Machine-learning estimates, not calculations

Q: What does surrogate HSE06 hybrid DFT give for a Se_O-W_Hf pair in monoclinic HfO2?
A: The pairing energy (Se_O (q = 0) + W_Hf (q = -3) ⇌ (Se_O-W_Hf) (q = -3), positive means attraction) is 1.36 eV.